Estimates for ideal, clean interfaces

cubic Ca(100) on top of tetragonal Ba$_{3}$In$_{2}$O$_{6}$(001)
functional: ML-estimated r²SCAN+rVV10
remark: this method failed a lab check: work of separation
work of separation: 1.22 J/m²

hexagonal Zn(0001) on top of 4H-CdBr$_{2}$(0001) [4H polytype]
functional: ML-estimated r²SCAN+rVV10
remark: this method failed a lab check: work of separation
work of separation: 0.28 J/m²